Values estimated by a neural network for possibly hypothetical materials.

We ran ML-DFT-r2SCAN on a Hf/AlN(000-1) Schottky contact and found that its interfacial energy γ is 0.27 J/m2. When an YGa<sub>2</sub>/3C-SiC(110) Schottky contact is calculated with ML-DFT-r2SCAN, the interfacial energy γ is 2.07 J/m2. We ran ML-DFT-r2SCAN on a TaN/InAlP<sub>2</sub>(110) Schottky contact and found that its interfacial energy γ is -0.48 J/m2. When an ErGa<sub>2</sub>/H-terminated diamond(111) Schottky contact is calculated with ML-DFT-r2SCAN, the interfacial energy γ is 0.18 J/m2. When a WNi<sub>4</sub>/diamond(111) Schottky contact is calculated with ML-DFT-r2SCAN, the interfacial energy γ is 3.32 J/m2. We ran ML-DFT-r2SCAN on a ZrSi/GaP(100) Schottky contact and found that its interfacial energy γ is 0.50 J/m2. When a Mg<sub>2</sub>Er/3C-SiC(100) Schottky contact is calculated with ML-DFT-r2SCAN, the interfacial energy γ is 1.31 J/m2. When a Cr<sub>3</sub>Si/β-Ga<sub>2</sub>O<sub>3</sub>(-201) Schottky contact is calculated with ML-DFT-r2SCAN, the interfacial energy γ is 1.30 J/m2. We ran ML-DFT-r2SCAN on a MgRh/AlN(0001) Schottky contact and found that its interfacial energy γ is 2.01 J/m2. We ran ML-DFT-r2SCAN on an YSb/diamond(110) Schottky contact and found that its interfacial energy γ is 4.32 J/m2. When a ScGe/GaP(100) Schottky contact is calculated with ML-DFT-r2SCAN, the interfacial energy γ is -0.25 J/m2. We ran ML-DFT-r2SCAN on a NbNi<sub>3</sub>/BeTe(001) Schottky contact and found that its interfacial energy γ is 1.29 J/m2.